# Learned estimates of DFT results for possibly hypothetical materials (not calculations)

With ML-r2SCAN, we obtain for tetragonal BaAgCuSnSe4 (space group I-4) a clamped-ion permittivity ε∞ computed with the r2SCAN functional of 8.